These calculated values have been blurred a little, so none is exact.

Q: What is the approximate HSE migration barrier (along [1 0 1]) for interstitial W diffusion in monoclinic O2Zr (P2_1/c, 6+ charge state) (remark: r2SCAN's barrier changed by -0.81 eV from the smaller supercell to the larger, so it may not be converged in the cell's size; The r2SCAN search in 96 sites also met a path whose top is at only about 2.0 eV)? A: about 2.38 eV.
The entry for Ta-vacancy-assisted migration of Ta-site Cr in WC-type NTa (P-6m2) records the approximate r²SCAN migration barrier (within the (0 0 1) plane) as about 3.1 eV.
For N-vacancy-assisted migration of N-site C in β-N4Si3 (P6_3/m, neutral charge state) (remark: In r2SCAN a form with the empty site further from the guest, or the host further rearranged, lies up to 0.4 eV below the lowest compact form; The program warned of excitonic_instability at the lowest form or on the highest hop, so an electronic state may not be the lowest; At the highest saddle the closed shell isn't the lowest electronic state), approximate r²SCAN gives the migration barrier (at least along [0 0 1]) as 4.64 eV.
In the case of O migration by the interstitial mechanism in GaP (F-43m, zinc-blende, charge 0), the migration barrier (in all three dimensions) from approximate r²SCAN is about 2.22 eV.
The migration barrier (in all three dimensions) that approximate r²SCAN assigns to Rh-vacancy-assisted migration of Rh-site Cr in fcc Rh (Fm-3m) is about 2.12 eV.
According to approximate r²SCAN, the migration barrier (along [0 0 1]) for Be migration by the interstitial mechanism in Si3N4 (P63/m, β-phase, charge +2) equals about 0.1 eV.
For interstitial In diffusion in zinc blende BN (F-43m, 3+ charge state) (remark: In r2SCAN a form with the displaced host atom further from the guest, or the host further rearranged, lies up to 0.3 eV below the lowest compact form), we find the approximate HSE migration barrier (in all three dimensions) to be about 4.9 eV.
When vanadium migration by the vacancy mechanism in Co (P63/mmc, hcp, on Co's site, paired with a vacancy of Co) is treated with approximate r²SCAN, the migration barrier (in all three dimensions) is 0.8 eV.
If approximate HSE is used for As migration by the interstitial mechanism in Si3N4 (P63/m, β-phase, charge +1), the resulting migration barrier (along [0 0 1]) is 0.1 eV.
For the migration barrier (along [0 1 0]) of interstitial Au diffusion in ordered crystalline GaInO4Zn (P2/m, 1+ charge state) (remark: r2SCAN's barrier changed by +0.31 eV from the smaller supercell to the larger, so it may not be converged in the cell's size), approximate r²SCAN yields 1.01 eV.
As for O migration by the vacancy mechanism in ZnS (F-43m, zinc-blende, on S's site, paired with a vacancy of S, charge 0), the migration barrier (in all three dimensions) with approximate HSE comes out at 2.67 eV.
Next is interstitial Ni diffusion in bixbyite O3Y2 (Ia-3, 2+ charge state, unpaired electrons: 2), where approximate r²SCAN puts the migration barrier (in all three dimensions) at 1.12 eV.
We consider interstitial In diffusion in corundum Al2O3 (R-3c, 1+ charge state), for which the approximate HSE migration barrier (along [0 0 1]) is about 1.6 eV.
Approximate r²SCAN | Mg-vacancy-assisted migration of Mg-site Na in rock salt MgO (Fm-3m, 3- charge state) (remark: The guest and the vacancy have formal charges of one sign, so they may repel, and be kept together only by the definition) | migration barrier (in all three dimensions) | about 1.5 eV
